In0.1875Al0.8125As0.1875P0.8125/In0.6875Al0.0625Ga0.25P heterojunction on a (001) GaAs substrate; ML-HSE06 with spin–orbit coupling (remark: this method failed a lab check); band offset CBM(second layer) − CBM(first layer): 0.1 eV